Properties predicted by machine learning for possibly hypothetical materials (not first-principles results):

1. Ba3AlF9 in Pnma, Pt at the Al position: ML-r²SCAN with HSE06 band edges (remark: further charges may be stable) (0/-1) charge transition level above the VBM 4.83 eV
2. Mn9Ge2As4 in R-3: ML-DFT-PBEsol predicted energy gap 0.00 eV
3. Zn4Sb6N12S in I-43m, neutral N vacancy, N-rich chemical potentials: ML-DFT-r2SCAN defect formation enthalpy ΔHf 0.58 eV
4. perovskite CdSnO3, In at the Cd position: ML-DFT-HSE06 (remark: further charges may be stable) (+1/0) charge transition level above the VBM 2.64 eV